formula & symmetry & functional & result \\
\hline
CaYPd2 & Pmn21, orthorhombic & ML-r2SCAN meta-GGA & Poisson's ratio (μ) 0.329 \\
CaMg3Au & P21/m, monoclinic & ML-r2SCAN meta-GGA & reflectivity for light of wavelength 450 nm 73.4 % \\